Machine-learning estimates, not calculations

CaAg(010) [Cmcm]/dysprosium dihydride (110) [Fm-3m] stack
functional: estimated r2SCAN+rVV10
work of separation: 1 J/m²

Cs$_2$HgO$_2$(001) [I4/mmm]/lead chloride (100) [Pnma] stack
functional: estimated r2SCAN+rVV10
work of separation: 0.2 J/m²

NbIr$_3$(110) [Pm-3m]/BaPdS$_2$(110) [Cmcm] stack
functional: estimated r2SCAN+rVV10
remark: this method failed a lab check: work of separation
work of separation: 2.1 J/m²

P6/mmm HfB2(0001) on Fm-3m HoS(100)
functional: estimated r2SCAN+rVV10
work of separation: 2.4 J/m²

tantalum hemicarbide (0001) [P-3m1]/4H silicon carbide (0001)A stack
functional: estimated r2SCAN+rVV10
remark: this method failed a lab check: work of separation
work of separation: 5.4 J/m²

HoRh(111) [Pm-3m]/iridium monosilicide (101) [Pnma] stack
functional: estimated r2SCAN+rVV10
work of separation: 3.6 J/m²

molybdenum diboride (10-14) [R-3m]/silicon triboride (110) [Imma] stack
functional: estimated r2SCAN+rVV10
remark: this method failed a lab check: work of separation
work of separation: 3 J/m²

Nb$_4$N$_5$(001) [I4/m]/FeNi$_3$(100) [Pm-3m] stack
functional: estimated r2SCAN+rVV10
work of separation: 3.1 J/m²